Machine-learning estimates, not calculations

According to ML-r2SCAN+rVV10, the cubic TaN(100)/cubic TmIn3(100) interface has a work of separation of 2.27 J/m².
At the ML-r2SCAN+rVV10 level, Ba(110) on SrO(001) (rock salt structure) (remark: this method failed a lab check: a work of adhesion's change between two substrates) shows a work of separation of 0.45 J/m².
According to ML-r2SCAN+rVV10, the tetragonal ZnIn2Te4(100)/cubic NaI(100) interface has a work of separation of 0.16 J/m².
At the ML-r2SCAN+rVV10 level, P63/mmc Ti(10-10) on P4/mbm Nb3Si2(100) shows a work of separation of 4.7 J/m².
At the ML-r2SCAN+rVV10 level, the orthorhombic Ni2Si(100)/tetragonal AgAlTe2(110) interface (remark: this method failed a lab check: work of separation) shows a work of separation of 1.66 J/m².
According to ML-r2SCAN+rVV10, the hexagonal Zr(0001)/cubic Co2FeSi(100) interface has a work of separation of 4.37 J/m².
At the ML-r2SCAN+rVV10 level, the hexagonal MoSe2(0001)/rhombohedral Sb2Te3(0001) interface shows a work of separation of 0.28 J/m².
At the ML-r2SCAN+rVV10 level, the cubic NdZn(111)/hexagonal NbGe2(0001) interface shows a work of separation of 2.92 J/m².
At the ML-r2SCAN+rVV10 level, the triclinic Nb2Se9(001)/cubic BaSnO3(100) interface shows a work of separation of 0.33 J/m².
According to ML-r2SCAN+rVV10, Im-3m W(100) on F-43m BAs(100) (remark: this method failed a lab check: work of separation) has a work of separation of 4.34 J/m².
According to ML-r2SCAN+rVV10, the cubic NaCl(110)/hexagonal AgCoO2(10-10) interface has a work of separation of 0.51 J/m².
According to ML-r2SCAN+rVV10, the hexagonal Re(10-10)/cubic PtSn2(110) interface has a work of separation of 2.84 J/m².